These calculated values have been blurred a little, so none is exact.

Question: For a cubic BeS (110)/rhombohedral AlF₃ (10-14) stack, what is the conduction band offset ΔE_c (positive if lower in AlF₃) in approximate r2SCAN+rVV10 with HSE06 band edges? Answer: about -1.64 eV.
For Re (0001)/M′-fergusonite-type YTaO₄ (−111), the Schottky barrier height for electrons expected from approximate r2SCAN+rVV10 with HSE06 band edges is 1.80 eV.
With exchange and correlation described by approximate r2SCAN+rVV10 with HSE06 band edges, the Schottky barrier height for holes for Pnma IrSi(101) on F-43m GaSb(110) (remark: this method failed a lab check: a barrier's change between two metals on one substrate) is about -0.15 eV.
For reference, the approximate HSE06 binding energy E_b for neutral defects (isolated defects minus complex) for Ga on Si's site next to interstitial Li in diamond cubic Si (Fd-3m) is about 1.94 eV.
Method: approximate r2SCAN; property: maximum E_saddle among steps that move the dopant; structure: vacancy-mediated vanadium diffusion on the titanium sublattice in C54 TiSi₂; value: 4.28 eV.
For substitutional Sc on the Ga or In site at the In₀.₂₅Ga₀.₇₅As/GaAs(001) heterointerface (1.56×10¹⁴ atoms/cm²), we find the approximate r2SCAN interfacial segregation energy relative to bulk In₀.₂₅Ga₀.₇₅As to be 0.04 eV.
For a system consisting of titanium hopping between interstitial positions in AlAs (charge state +1, unpaired electrons: 3), the approximate r2SCAN E_mig for 3D diffusion is about 1.76 eV.
This section concerns Cl as an interstitial at the interface of Al0.5Ga0.5As on GaAs(001) (1.56×10¹⁴ per cm²), whose interfacial segregation energy relative to bulk Al₀.₅Ga₀.₅As in approximate r2SCAN is 0.0 eV.
In the approximate PBE0 description of the fluorine-fluorine pair (F_O–F_O) in ZrSiO₄ (I4₁/amd) (remark: the host may rearrange around F_O–F_O(-1)), the (2−/−) defect level above the top of the valence band is about 6.4 eV.
We report the approximate r2SCAN site energy inside GaP with respect to that inside Si for the GaP/Si(001) interface containing Na interstitials (1.69×10¹⁴ atoms/cm²) as 0.33 eV.
If you need the binding energy E_b for neutral defects (isolated defects minus complex) for interstitial H next to interstitial H in MgO (Fm-3m), approximate HSE06 gives 4.06 eV.
